Machine-learning estimates, not calculations

According to surrogate r2SCAN+rVV10, Im-3m W(100) on Pnma TiB(101) has an ideal work of separation of 6.08 J m⁻².

According to surrogate r2SCAN+rVV10, P6/mmm SrPd5(10-10) on I4/mmm MoSi2(001) has an ideal work of separation of 4.12 J m⁻².

At the surrogate r2SCAN+rVV10 level, a CoGa(110)/YSF(10-10) junction (remark: this method failed a lab check: work of separation) shows an ideal work of separation of 0.68 J m⁻².

According to surrogate r2SCAN+rVV10, a La10Si8O3(10-10)/InBi(102) junction has an ideal work of separation of 1.66 J m⁻².

At the surrogate r2SCAN+rVV10 level, a HfMo2(110)/TaIr3(110) junction shows an ideal work of separation of 6.33 J m⁻².

At the surrogate r2SCAN+rVV10 level, a Hf3Ge2(100)/Mo2C(101) junction shows an ideal work of separation of 4.74 J m⁻².

According to surrogate r2SCAN+rVV10, Pnnm CuSe2(101) on P-3m1 SnS2(0001) (remark: this method failed a lab check: work of separation) has an ideal work of separation of 0.24 J m⁻².

According to surrogate r2SCAN+rVV10, P63/mmc Tc(0001) on Cc Cu2GeS3(010) (remark: this method failed a lab check: work of separation) has an ideal work of separation of 2.78 J m⁻².